At the ML-r2SCAN+rVV10 with HSE06 band edges level, the CrB-type tantalum monoboride (010)/rock-salt magnesium oxide (100) interface (remark: this method failed a lab check) shows an electron Schottky barrier of 2.06 eV.
According to ML-r2SCAN+rVV10 with HSE06 band edges, the orthorhombic Ag3Sn(100)/rhombohedral CaSnF6(01-12) interface (remark: this method failed a lab check) has an electron Schottky barrier of 1.16 eV.
At the ML-r2SCAN+rVV10 with HSE06 band edges level, the β-W(110)/rhombohedral gallium oxide (0001) interface (remark: this method failed a lab check) shows an electron Schottky barrier of 0.81 eV.
At the ML-r2SCAN+rVV10 with HSE06 band edges level, the kagome CoSn(10-10)/hexagonal zinc oxide (0001)A interface (remark: this method failed a lab check) shows an electron Schottky barrier of 0.24 eV.
According to ML-r2SCAN+rVV10 with HSE06 band edges, the monoclinic Ni3Sn4(100)/orthorhombic Sr2PdO3(101) interface (remark: this method failed a lab check) has an electron Schottky barrier of 0.49 eV.
According to ML-r2SCAN+rVV10 with HSE06 band edges, the tetragonal molybdenum dioxide (101)/rhombohedral boron subarsenide (01-12) interface (remark: this method failed a lab check) has an electron Schottky barrier of 1.61 eV.
According to ML-r2SCAN+rVV10 with HSE06 band edges, the pyrite-type copper disulfide (100)/cubic germanium(111) interface (remark: this method failed a lab check) has an electron Schottky barrier of 0.65 eV.
At the ML-r2SCAN+rVV10 with HSE06 band edges level, the bcc molybdenum(110)/cubic strontium telluride (100) interface (remark: this method failed a lab check) shows an electron Schottky barrier of 0.26 eV.
According to ML-r2SCAN+rVV10 with HSE06 band edges, the hexagonal lanthanum(0001)/tetragonal bismuth oxychloride (001) interface (remark: this method failed a lab check) has an electron Schottky barrier of -0.07 eV.
At the ML-r2SCAN+rVV10 with HSE06 band edges level, the cubic cobalt monosilicide (110)/α-BiTaO4(010) interface (remark: this method failed a lab check) shows an electron Schottky barrier of 1.95 eV.
At the ML-r2SCAN+rVV10 with HSE06 band edges level, P63/mmc Ta4AlC3(0001) on Fm-3m CaF2(110) (remark: this method failed a lab check) shows an electron Schottky barrier of 2.46 eV.
At the ML-r2SCAN+rVV10 with HSE06 band edges level, the monoclinic tantalum diarsenide (10-1)/cubic zinc sulfide (111)A interface, fit 3 (remark: this method failed a lab check) shows an electron Schottky barrier of 2.03 eV.